Machine-learning estimates, not calculations

With ML-predicted r2SCAN, we obtain for interstitially diffusing Si in charge state -2 in litharge-type SnO a kinetic barrier to long-range diffusion of 0.97 eV.

Calculations on Ni migration by the interstitial mechanism in ZrO2 (space group P42/nmc) (tetragonal, charge +2) with estimated HSE06 yield a migration barrier of 2.27 eV.

With ML-predicted r2SCAN, we obtain for Be on interstitial sites with charge +2 in zinc-blende ZnS a diffusion barrier of 0.8 eV.

Calculations on diffusing Sb interstitials in the -1 charge state in GeO2 (α-quartz) with ML-predicted r2SCAN yield a migration barrier of 1.12 eV.

Calculations on K migration by the vacancy mechanism in SiC (space group F-43m) (3C, on Si's site, paired with a vacancy of Si, charge +1) with surrogate HSE06 yield a migration energy of 5.82 eV.

With surrogate HSE06, we obtain for Al atom at an interstitial site in the +1 charge state in In2O3 (bixbyite) a migration barrier of 1.52 eV.

Calculations on the Co interstitial in the +1 charge state in LiTaO3 (space group R3c) (rhombohedral) with ML-estimated r2SCAN yield a diffusion barrier of 1.3 eV.

With surrogate HSE06, we obtain for vacancy-mediated As diffusion in HfSiO4 (space group I41/amd) (zircon-type, on O's site, paired with a vacancy of O, charge -1) a migration enthalpy of 3.95 eV.

Calculations on the -2 state of S interstitial in zinc-blende InP with ML-predicted r2SCAN yield a migration barrier of 1.12 eV.

Calculations on Ru substituting C and migrating via a C vacancy carrying total charge -2 in C (diamond-cubic) with estimated r2SCAN yield a long-range migration barrier of 7.55 eV.

With surrogate r2SCAN, we obtain for interstitial molybdenum diffusion in Ge (space group Fd-3m) (diamond-cubic, charge +2) a migration barrier of 0.99 eV.

With ML-estimated HSE06, we obtain for Cr migration by the interstitial mechanism in LaAlO3 (space group R-3c) (rhombohedral, charge +1) a hopping barrier for long-range diffusion of 1.8 eV.